According to ML-r2SCAN meta-GGA, amorphous SiO2/HfO2 with a mixed-oxide dipole layer (50% Sn, 50% Sr) (remark: a learned potential made the glass; this method failed a lab check; the HfO2 is largely crystalline) has a V_t shift of -0.634 V. At the ML-r2SCAN meta-GGA level, a-SiO2/(Dy,V)O_x/a-HfO2 (interlayer with Dy:V = 50:50 and 3.6×10¹⁴ cations cm⁻²) (remark: a learned potential made the glass; this method failed a lab check; the HfO2 is largely crystalline) shows a V_t shift of -0.222 V.